formula; space group; method; optical permittivity ε_opt
Sr3VSb3O; Pnma; ML-r2SCAN and r2SCAN+rVV10; 9.4